Estimated by a model fitted to DFT

Task: estimate the ML-predicted HSE06 result for the Sr-on-Hf substitution as a nearest neighbour of the Te-on-O substitution in monoclinic HfO2 (remark: shallow levels aren't counted).
Answer: transition level below conduction band (+4/+2) 4.17 eV